# Machine-learning estimates for real and hypothetical materials (not first-principles results)

Calculations on amorphous scandium aluminum titanium oxide (Al/(Sc+Al+Ti) = 0.27, Ti/(Sc+Al+Ti) = 0.12) with ML-DFT-r2SCAN (remark: a learned potential made the glass) yield an energy of formation (E_form) of -3.36 eV/atom.
With ML-DFT-r2SCAN, we obtain for amorphous Sr50Si27Ta23 oxide (remark: a learned potential made the glass) an energy of formation (E_form) of -3.17 eV/atom.
With ML-r2SCAN+D3, we obtain for amorphous Si22Ga5S73 (remark: a learned potential made the glass) an energy of formation (E_form) of -0.47 eV/atom.
Calculations on amorphous Y45Al33La14Ge8 oxide with ML-DFT-r2SCAN (remark: a learned potential made the glass) yield an energy of formation (E_form) of -3.39 eV/atom.
Calculations on a-Se-Ge-Ga-Te (12 at.% Ge, 12 at.% Ga and 6 at.% Te, balance Se) with ML-r2SCAN+D3 (remark: a learned potential made the glass) yield an energy of formation (E_form) of -0.21 eV/atom.
With ML-DFT-r2SCAN, we obtain for a-SiTaMgON (31.77 at.% Si, 4.43 at.% Ta, 0.74 at.% Mg, 38.47 at.% O and 24.59 at.% N) (remark: a learned potential made the glass) an energy of formation (E_form) of -2.07 eV/atom.
Calculations on a-Se-Ge-Ga-As (23 at.% Ge, 9 at.% Ga and 7 at.% As, balance Se) with ML-r2SCAN+D3 (remark: a learned potential made the glass) yield an energy of formation (E_form) of -0.24 eV/atom.
Calculations on amorphous Ge10Si12Se78 with ML-r2SCAN+D3 (remark: a learned potential made the glass) yield an energy of formation (E_form) of -0.17 eV/atom.
With ML-r2SCAN+D3, we obtain for a-S-Si-Te (14 at.% Si and 9 at.% Te, balance S) (remark: a learned potential made the glass) an energy of formation (E_form) of -0.20 eV/atom.
With ML-r2SCAN+D3, we obtain for a-Se-Al (21 at.% Al, balance Se) (remark: a learned potential made the glass) an energy of formation (E_form) of -0.31 eV/atom.
With ML-DFT-r2SCAN, we obtain for a-SiYON (31.3 at.% Si, 5.5 at.% Y, 48 at.% O and 15.2 at.% N) (remark: a learned potential made the glass) an energy of formation (E_form) of -2.51 eV/atom.
With ML-DFT-r2SCAN, we obtain for amorphous magnesium silicon tantalum oxide (Si/(Mg+Si+Ta) = 0.39, Ta/(Mg+Si+Ta) = 0.19) (remark: a learned potential made the glass) an energy of formation (E_form) of -2.94 eV/atom.
With ML-DFT-r2SCAN, we obtain for amorphous Al51Se49 oxynitride with 38% N (remark: a learned potential made the glass) an energy of formation (E_form) of -1.76 eV/atom.
With ML-r2SCAN+D3, we obtain for amorphous Sb40Ga17Se43 (remark: a learned potential made the glass) an energy of formation (E_form) of -0.26 eV/atom.
Calculations on a-S-Ga-Sb (26 at.% Ga and 11 at.% Sb, balance S) with ML-r2SCAN+D3 (remark: a learned potential made the glass) yield an energy of formation (E_form) of -0.50 eV/atom.
With ML-r2SCAN+D3, we obtain for a-Ge-Se-Te-Si (36 at.% Se, 18 at.% Te and 8 at.% Si, balance Ge) (remark: a learned potential made the glass) an energy of formation (E_form) of -0.10 eV/atom.
Calculations on amorphous Sr53Si25Y22 oxide with ML-DFT-r2SCAN (remark: a learned potential made the glass) yield an energy of formation (E_form) of -3.28 eV/atom.
With ML-r2SCAN+D3, we obtain for amorphous Si66Te34 (remark: a learned potential made the glass) an energy of formation (E_form) of -0.03 eV/atom.
With ML-r2SCAN+D3, we obtain for a-S-Ge-Se-As (11 at.% Ge, 11 at.% Se and 6 at.% As, balance S) (remark: a learned potential made the glass) an energy of formation (E_form) of -0.05 eV/atom.
With ML-r2SCAN+D3, we obtain for amorphous Ge14Sb5Se81 (remark: a learned potential made the glass) an energy of formation (E_form) of -0.06 eV/atom.
With ML-DFT-r2SCAN, we obtain for amorphous Ge92Mg8 oxynitride with 20% N (remark: a learned potential made the glass) an energy of formation (E_form) of -1.79 eV/atom.
Calculations on amorphous Al53Si43La4 oxide with ML-DFT-r2SCAN (remark: a learned potential made the glass) yield an energy of formation (E_form) of -3.05 eV/atom.
With ML-r2SCAN+D3, we obtain for a-Se-Sb-Te-Si-Ge (19 at.% Sb, 18 at.% Te, 16 at.% Si and 11 at.% Ge, balance Se) (remark: a learned potential made the glass) an energy of formation (E_form) of -0.13 eV/atom.
Calculations on amorphous Ge22Si21S44Te13 with ML-r2SCAN+D3 (remark: a learned potential made the glass) yield an energy of formation (E_form) of -0.34 eV/atom.